{"compound": "KBi2Sb3O11", "space_group": "Pn-3", "method": "ML-r²SCAN", "average sound velocity [km/s]": 3.1}
{"compound": "VCo4Ga5 intermetallic", "space_group": "No. 123", "method": "ML-r²SCAN", "average sound velocity [km/s]": 3.5}
{"compound": "N14H8S2", "space_group": "P21/c", "method": "ML-r2SCAN+rVV10", "average sound velocity [km/s]": 2.5}
{"compound": "Rh4InGa3 intermetallic", "space_group": "No. 139", "method": "ML-r²SCAN", "average sound velocity [km/s]": 2.9}
{"compound": "Ag9Pb2O8I", "space_group": "No. 12", "method": "ML-r²SCAN", "average sound velocity [km/s]": 1.4}
{"compound": "C16H28Br6MnN4", "space_group": "No. 2", "method": "ML-r2SCAN+rVV10", "average sound velocity [km/s]": 2.0}
{"compound": "RbLiV2O6 (rubidium lithium vanadium oxide)", "space_group": "No. 15", "method": "ML-r²SCAN", "average sound velocity [km/s]": 2.5}
{"compound": "Al5In3Si2GePt6", "space_group": "No. 47", "method": "ML-r²SCAN", "average sound velocity [km/s]": 2.4}
{"compound": "Bi5MnSe8 (bismuth manganese selenide)", "space_group": "No. 5", "method": "ML-r²SCAN", "average sound velocity [km/s]": 1.5}
{"compound": "MnTi2Te6 (manganese titanium telluride)", "space_group": "No. 164", "method": "ML-r2SCAN+rVV10", "average sound velocity [km/s]": 1.9}
{"compound": "NbVMn2Co4 intermetallic", "space_group": "No. 166", "method": "ML-r²SCAN", "average sound velocity [km/s]": 3.9}
{"compound": "YLiNiSn", "space_group": "Pmmm", "method": "ML-r²SCAN", "average sound velocity [km/s]": 2.9}
{"compound": "B12H32Cl2MgN4O6", "space_group": "No. 2", "method": "ML-r2SCAN+rVV10", "average sound velocity [km/s]": 2.4}
{"compound": "Mg2CoIr5B2 (magnesium cobalt iridium boride)", "space_group": "No. 127", "method": "ML-r²SCAN", "average sound velocity [km/s]": 3.1}
{"compound": "Ti8C4O3As", "space_group": "No. 166", "method": "ML-r²SCAN", "average sound velocity [km/s]": 5.6}
{"compound": "SrAuHg4", "space_group": "P-6", "method": "ML-r²SCAN", "average sound velocity [km/s]": 1.10}
{"compound": "ZnH4C4O6", "space_group": "No. 23", "method": "ML-r²SCAN", "average sound velocity [km/s]": 2.8}
{"compound": "Ca2Cu2AsSb", "space_group": "R3m", "method": "ML-r²SCAN", "average sound velocity [km/s]": 3.2}
{"compound": "Mg2RhZn intermetallic", "space_group": "No. 63", "method": "ML-r²SCAN", "average sound velocity [km/s]": 3.1}
{"compound": "Sc6Mn2O", "space_group": "P-62c", "method": "ML-r²SCAN", "average sound velocity [km/s]": 3.8}
{"compound": "NH4Ba(NH3)O(PO4)", "space_group": "No. 4", "method": "ML-r2SCAN+U+rVV10", "average sound velocity [km/s]": 2.7}
{"compound": "MnNb2S6 (manganese niobium sulfide)", "space_group": "No. 12", "method": "ML-r2SCAN+rVV10", "average sound velocity [km/s]": 2.8}
{"compound": "BaMgSnF6 (barium magnesium tin fluoride)", "space_group": "No. 149", "method": "ML-r²SCAN", "average sound velocity [km/s]": 2.3}
{"compound": "Hf4FeCuP2", "space_group": "Pm", "method": "ML-r²SCAN", "average sound velocity [km/s]": 3.2}
{"compound": "YAl intermetallic", "space_group": "No. 81", "method": "ML-r²SCAN", "average sound velocity [km/s]": 3.5}
{"compound": "Ca6Y2Zn17Cu6Ni6", "space_group": "No. 12", "method": "ML-r²SCAN", "average sound velocity [km/s]": 2.6}
{"compound": "Hf3Co6Tc3Mo4C5", "space_group": "No. 30", "method": "ML-r²SCAN", "average sound velocity [km/s]": 3.9}
{"compound": "Mg17Ni18RhO36", "space_group": "C2/m", "method": "ML-r2SCAN+U", "average sound velocity [km/s]": 5.1}
{"compound": "NbZnRh3O8 (niobium zinc rhodium oxide)", "space_group": "No. 99", "method": "ML-r²SCAN", "average sound velocity [km/s]": 3.5}
{"compound": "Ca2NiIr2 intermetallic", "space_group": "No. 71", "method": "ML-r²SCAN", "average sound velocity [km/s]": 2.6}
{"compound": "Sr8La2Au intermetallic", "space_group": "No. 12", "method": "ML-r²SCAN", "average sound velocity [km/s]": 1.7}
{"compound": "Cd2CrTaO6", "space_group": "Fm-3m", "method": "ML-r2SCAN+U", "average sound velocity [km/s]": 4.0}